SrAgCrSe3(010) surface (space group P2_1/m), from the bulk band edges
functional: ML-HSE06
IP: 4.8 eV

Sr2NiAg2 (space group I4/mmm)
functional: ML-r2SCAN
G-modulus: 18 GPa

Rh(001) on LaGaO3(120) (orthorhombic perovskite structure)
functional: ML-r²SCAN+rVV10 with HSE06 band edges
φBn: 2.7 eV

TaSe2(012) surface (space group Pmma)
functional: ML-r²SCAN+rVV10
work function: 5.5 eV

Rh (001)/SnO2 (101) interface
functional: ML-r²SCAN+rVV10 with HSE06 band edges
φBn: 0.3 eV

amorphous Cu55Mo35Ti10
functional: ML-r2SCAN
remark: a learned potential made the glass
E_form: 0.2 eV atom⁻¹

Fe (space group Im-3m), Se in dilute solid solution
functional: ML-r2SCAN
dissolution energy from the elemental solute: 1.0 eV

Be7InSi7Ag14BiSe31 (space group P2_1), neutral Ag vacancy defect (Vac_Ag), in the silver-rich limit
functional: ML-r2SCAN
defect formation energy: 0.5 eV